compound	method	remark	n-type barrier height [eV]
Si (111) with a CaAl₂ overlayer, with segregated Ba	ML-r2SCAN with HSE06 band edges	this method failed a lab check	0.5
AlN (0001̄) with a Pt₃Zn overlayer	ML-r2SCAN with HSE06 band edges	this method failed a lab check	3.5
GaN (0001) with an AuGa overlayer	ML-r2SCAN with HSE06 band edges	this method failed a lab check	1.0
InGaAs₂ (001) with an YAg overlayer	ML-r2SCAN with HSE06 band edges	this method failed a lab check	-0.4
Si (111) with an YGa₂ overlayer, with segregated Sb	ML-r2SCAN with HSE06 band edges	this method failed a lab check	0.2
ZnTe (001) with a Mo₂B overlayer	ML-r2SCAN with HSE06 band edges	this method failed a lab check	1.5
ZnO (101̄0) with a HfGe₂ overlayer	ML-r2SCAN with HSE06 band edges	this method failed a lab check	-0.4
N-terminated diamond (110) with a Zr₃Au overlayer	ML-r2SCAN with HSE06 band edges	this method failed a lab check	2.7
ZnTe (110) with a ScNiGa₂ overlayer	ML-r2SCAN with HSE06 band edges	this method failed a lab check	0.9
AlGaN₂ (101̄0) with an IrGa overlayer	ML-r2SCAN with HSE06 band edges	this method failed a lab check	1.9
Sb on InAlP2(001)	ML-r2SCAN with HSE06 band edges	this method failed a lab check	1.1
α-Ga₂O₃ (0001) with a Nb₆C₅ overlayer	ML-r2SCAN with HSE06 band edges	this method failed a lab check	0.4
LaB6 on BeTe(110)	ML-r2SCAN with HSE06 band edges	this method failed a lab check	1.6
AlN (0001) with an Au₃In overlayer	ML-r2SCAN with HSE06 band edges	this method failed a lab check	2.3
TaRu on Ge(111)	ML-r2SCAN with HSE06 band edges	this method failed a lab check	0.6
Si (001) with a ZrIr₃ overlayer	ML-r2SCAN with HSE06 band edges	this method failed a lab check	0.5